A fitted model's guesses (not first-principles results):

formula & symmetry & functional & vibrational free energy (50 K) [meV/atom] \\
\hline
Cd$_2$MnTaO$_6$ & P1 & ML-r²SCAN+U & 59.0 \\
V3Fe2NiSb3 & Imm2 & ML-r2SCAN & 36.9 \\
HgGeAsP & I212121 & ML-r2SCAN & 31.3 \\
HfVP & Pnma & ML-r2SCAN & 45.8 \\